Task: estimate the ML-r2SCAN with HSE06's shift result for melt-quenched amorphous Ge–Te–Se (24 at.% Ge, 56 at.% Te and 20 at.% Se) (remark: a learned potential made the glass; this method failed a lab check).
Answer: estimated E_Tauc 0.78 eV